These calculated values have been blurred a little, so none is exact.

Property: (0/+1) thermodynamic transition level above the valence band edge; system: H in an interstitial position paired with a substitutional P impurity in cubic diamond (C); approximate DFT-r2SCAN value: 1.04 eV.
Note that the approximate r2SCAN+rVV10 with HSE06 band edges valence-band edge of Mg3P2 above that of BaTiO3 for cubic Mg3P2(100)/tetragonal BaTiO3(100) is 2.9 eV.
What does approximate DFT-r2SCAN give for the mean segregation energy ΔE_seg per point defect of the ruthenium (21-30) grain boundary containing interstitial oxygen (site 1) and interstitial carbon (site 2)? about -1.52 eV.
Modelling Ta with Hf in solid solution (800 K) with approximate DFT-r2SCAN, one finds that the grain boundary segregation free energy is -0.45 eV.
Entry for Mn in Ni at 750 K: approximate DFT-r2SCAN grain boundary segregation free energy = about -0.13 eV.
The short answer is that the approximate HSE06+SOC valence-band edge of Cd0.125Zn0.875O above that of Mg0.0625Zn0.9375O for a CdxZn1−xO (x = 0.125)/MgxZn1−xO (x = 0.0625) heterostructure on Cd0.125Zn0.875O(0001) (remark: this method failed a lab check: barrier for holes) is about 0.02 eV.
The approximate DFT-HSE06 prediction for the metastable (-1/0) thermodynamic transition level above the valence band edge of H in an interstitial position paired with an O-for-F substitution in fluorite CaF2 is about 9.4 eV.
In the case of La on Hf's site next to N on O's site in HfO2 (Pca21), the lowest total energy found for defects 4.22 Å apart minus that of the nearest pair in the -2 charge state from approximate DFT-r2SCAN is about -0.2 eV.
Our approximate DFT-r2SCAN estimate of the minimum segregation energy for Co with Zr in solid solution (450 K) is about -1.8 eV.
If approximate DFT-HSE06 is used for La on Al's site next to Y on Al's site in α-Al2O3 (R-3c), the resulting E_bind (energy released on pairing) for La_Al^+1 + Y_Al^+1 → (La_Al-Y_Al)^+2 is about 0.46 eV.
The predicted E_bind (energy released on pairing) for neutral defects for a N-for-O substitution paired with a F-for-O substitution in tetragonal SnO, using approximate DFT-HSE06, is about 1.03 eV.
The approximate DFT-HSE06 functional places the E_bind (energy released on pairing) for Cd_Ga^0 + Sc_Ga^0 → (Cd_Ga-Sc_Ga)^0 for a Sc-for-Ga substitution paired with a Cd-for-Ga substitution in GaN at about 0.31 eV.
Q: What is the approximate r2SCAN+rVV10 work of separation for Fm-3m Cs2PbCl6(110) on R3m InSe(0001)? A: 0.20 J/m2.
For substitutional Te on Ge or Si sites at the Si0.5Ge0.5/Ge(001) interface (areal density 1.55 × 10¹⁴ cm⁻²) (remark: the alloy is an ordered stand-in), approximate DFT-r2SCAN gives the energy difference ΔE (substitutional site in the 2nd Ge atomic plane minus main interfacial site) as about 0.1 eV.
We consider Co in an interstitial position paired with a substitutional C impurity in Si, for which the approximate DFT-HSE06 E_bind (energy released on pairing) for Fermi energy at mid-gap is about -0.07 eV.
Next is iron incorporated on aluminum, gallium or indium sites at the interface between In0.5Al0.5P and the In0.5Ga0.5P(001) substrate (areal density 1.55 × 10¹⁴ cm⁻²), where approximate DFT-r2SCAN puts the ΔE vs. main interface site (Al site, In0.5Al0.5P atomic layer 1) at 0.06 eV.
The approximate DFT-r2SCAN value of the 3D migration barrier for diffusion of Cu-site Zr via Cu vacancies in Cu is 0.84 eV.
In approximate r2SCAN+rVV10 with HSE06 band edges, the valence-band edge of SnSe2 above that of CdCl2 associated with a bilayer with CdCl2 on top of SnSe2 (remark: this method failed a lab check: barrier for holes) is 2.50 eV.
